Surrogate-model predictions

compound & theory & remark & interfacial work of separation [J m-2] \\
\hline
Mg(0001) on RhSi(110) (FeSi structure) & ML-predicted r²SCAN+rVV10 & this method has passed no lab check, and failed one on pairs that react & 2 \\
PdHg(111)/InSe(0001) (P63/mmc) junction & ML-predicted r²SCAN+rVV10 & this method failed a lab check: work of separation & 0.8 \\
YMg(100)/PtGe2(110) junction & ML-predicted r²SCAN+rVV10 & - & 3.3 \\
Fm-3m LaS(100) on P63/mmc BaAgP(10-10) & ML-predicted r²SCAN+rVV10 & this method failed a lab check: work of separation & 0.7 \\
YPd3(110)/InGaO3(11-20) junction & ML-predicted r²SCAN+rVV10 & this method failed a lab check: work of separation & 2.6 \\
Zr5Al3C(0001)/ThO2(111) junction & ML-predicted r²SCAN+rVV10 & this method failed a lab check: work of separation & 1.7 \\
Nb(110)/V2MoO8(010) junction & ML-predicted r²SCAN+rVV10 & this method failed a lab check: work of separation & 4 \\
P63/mcm Ti5Si3(0001) on Fm-3m Pt(111) & ML-predicted r²SCAN+rVV10 & - & 5.5 \\